Within ML-r2SCAN meta-GGA, Na3Li2IO6 (C2/m) is found to have a mean electron mass of 0.60 electron masses. Within ML-r2SCAN+rVV10 with HSE06 band edges, In on the Cd site in Cu2CdGeTeSe3 (Cm, monoclinic) (remark: further charges may be stable) is found to have a transition level above valence band (+1/0) of 0.78 eV.